# Neural-network predictions for possibly hypothetical materials (not calculations)

Calculations on melt-quenched amorphous Ga14Ge19Sb20Se47 with ML-r2SCAN with HSE06's shift (remark: a learned potential made the glass; this method failed a lab check) yield a predicted optical band gap (Tauc) of 0.8 eV.
With ML-r2SCAN with HSE06's shift, we obtain for melt-quenched amorphous Al0.36Hf0.25Ti0.22Si0.17O1.82 (remark: a learned potential made the glass; this method failed a lab check) a predicted optical band gap (Tauc) of 4.4 eV.
Calculations on melt-quenched amorphous Ta0.58P0.42O2.5 with ML-r2SCAN with HSE06's shift (remark: a learned potential made the glass; this method failed a lab check) yield a predicted optical band gap (Tauc) of 4.8 eV.
With ML-r2SCAN with HSE06's shift, we obtain for melt-quenched amorphous Al0.81Ti0.19O1.595 (remark: a learned potential made the glass; this method failed a lab check) a predicted optical band gap (Tauc) of 4.3 eV.
With ML-r2SCAN with HSE06's shift, we obtain for melt-quenched amorphous As16S36Se48 (remark: a learned potential made the glass; this method failed a lab check) a predicted optical band gap (Tauc) of 1.7 eV.
With ML-r2SCAN with HSE06's shift, we obtain for amorphous Ni94Zr6 oxynitride with 17% N (remark: a learned potential made the glass; this method failed a lab check) a predicted optical band gap (Tauc) of 3.4 eV.
With ML-r2SCAN with HSE06's shift, we obtain for melt-quenched amorphous Ti0.58Ge0.25Nb0.17O2.085 (remark: a learned potential made the glass; this method failed a lab check) a predicted optical band gap (Tauc) of 4.2 eV.
Calculations on melt-quenched amorphous Si0.51Te0.38Ti0.11O2 with ML-r2SCAN with HSE06's shift (remark: a learned potential made the glass; this method failed a lab check) yield a predicted optical band gap (Tauc) of 3.9 eV.
Calculations on melt-quenched amorphous Si0.86Y0.14OxNy (N/(N+O) = 0.46) with ML-r2SCAN with HSE06's shift (remark: a learned potential made the glass; this method failed a lab check) yield a predicted optical band gap (Tauc) of 4.9 eV.
Calculations on amorphous Ge17Se11Mo72 with ML-r2SCAN with HSE06's shift (remark: a learned potential made the glass; this method failed a lab check) yield a predicted optical band gap (Tauc) of 2.7 eV.
Calculations on amorphous Al76Hf24 oxynitride with 48% N with ML-r2SCAN with HSE06's shift (remark: a learned potential made the glass; this method failed a lab check) yield a predicted optical band gap (Tauc) of 4.0 eV.
With ML-r2SCAN with HSE06's shift, we obtain for melt-quenched amorphous Al0.36Y0.33Si0.31O1.655 (remark: a learned potential made the glass; this method failed a lab check) a predicted optical band gap (Tauc) of 6.2 eV.
With ML-r2SCAN with HSE06's shift, we obtain for melt-quenched amorphous Si0.78Sr0.14Mg0.08O1.78 (remark: a learned potential made the glass; this method failed a lab check) a predicted optical band gap (Tauc) of 6.7 eV.
With ML-r2SCAN with HSE06's shift, we obtain for melt-quenched amorphous As43P52Te5 (remark: a learned potential made the glass; this method failed a lab check) a predicted optical band gap (Tauc) of 0.9 eV.
With ML-r2SCAN with HSE06's shift, we obtain for melt-quenched amorphous Ga0.75Al0.18Zr0.07O1.535 (remark: a learned potential made the glass; this method failed a lab check) a predicted optical band gap (Tauc) of 3.9 eV.
With ML-r2SCAN with HSE06's shift, we obtain for melt-quenched amorphous Te0.68La0.29Al0.03O1.84 (remark: a learned potential made the glass; this method failed a lab check) a predicted optical band gap (Tauc) of 3.8 eV.
With ML-r2SCAN with HSE06's shift, we obtain for melt-quenched amorphous Al0.85P0.15O1.65 (remark: a learned potential made the glass; this method failed a lab check) a predicted optical band gap (Tauc) of 6.0 eV.
With ML-r2SCAN with HSE06's shift, we obtain for melt-quenched amorphous Zr0.48Si0.42Al0.1OxNy (N/(N+O) = 0.47) (remark: a learned potential made the glass; this method failed a lab check) a predicted optical band gap (Tauc) of 3.6 eV.
Calculations on amorphous Si35Ti33Mo32 oxide with ML-r2SCAN with HSE06's shift (remark: a learned potential made the glass; this method failed a lab check) yield a predicted optical band gap (Tauc) of 4.2 eV.
With ML-r2SCAN with HSE06's shift, we obtain for melt-quenched amorphous As14S32Se44Te10 (remark: a learned potential made the glass; this method failed a lab check) a predicted optical band gap (Tauc) of 1.4 eV.
With ML-r2SCAN with HSE06's shift, we obtain for amorphous Sn16Ag5Se51Hf28 (remark: a learned potential made the glass; this method failed a lab check) a predicted optical band gap (Tauc) of 1.7 eV.
Calculations on melt-quenched amorphous S9Te74W17 with ML-r2SCAN with HSE06's shift (remark: a learned potential made the glass; this method failed a lab check) yield a predicted optical band gap (Tauc) of 0.9 eV.
Calculations on melt-quenched amorphous Ga52In15Se33 with ML-r2SCAN with HSE06's shift (remark: a learned potential made the glass; this method failed a lab check) yield a predicted optical band gap (Tauc) of 0.7 eV.
With ML-r2SCAN with HSE06's shift, we obtain for amorphous Ge20Te68S12 (remark: a learned potential made the glass; this method failed a lab check) a predicted optical band gap (Tauc) of 0.7 eV.
With ML-r2SCAN with HSE06's shift, we obtain for melt-quenched amorphous Ti0.68Nb0.19Bi0.13O2.03 (remark: a learned potential made the glass; this method failed a lab check) a predicted optical band gap (Tauc) of 3.9 eV.
With ML-r2SCAN with HSE06's shift, we obtain for amorphous Zr72Ni28 oxynitride with 50% N (remark: a learned potential made the glass; this method failed a lab check) a predicted optical band gap (Tauc) of 2.9 eV.
Calculations on amorphous As15Nb85 with ML-r2SCAN with HSE06's shift (remark: a learned potential made the glass; this method failed a lab check) yield a predicted optical band gap (Tauc) of 2.8 eV.
Calculations on melt-quenched amorphous B0.41Al0.35Si0.24O1.62 with ML-r2SCAN with HSE06's shift (remark: a learned potential made the glass; this method failed a lab check) yield a predicted optical band gap (Tauc) of 7.0 eV.
With ML-r2SCAN with HSE06's shift, we obtain for amorphous Ta44Hf30La23Sc3 oxide (remark: a learned potential made the glass; this method failed a lab check) a predicted optical band gap (Tauc) of 5.0 eV.
With ML-r2SCAN with HSE06's shift, we obtain for melt-quenched amorphous B0.51K0.26Si0.23O1.355 (remark: a learned potential made the glass; this method failed a lab check) a predicted optical band gap (Tauc) of 6.8 eV.
With ML-r2SCAN with HSE06's shift, we obtain for melt-quenched amorphous Sb8Se66Te26 (remark: a learned potential made the glass; this method failed a lab check) a predicted optical band gap (Tauc) of 0.9 eV.
Calculations on melt-quenched amorphous Si0.78B0.12Mg0.1OxNy (N/(N+O) = 0.12) with ML-r2SCAN with HSE06's shift (remark: a learned potential made the glass; this method failed a lab check) yield a predicted optical band gap (Tauc) of 6.2 eV.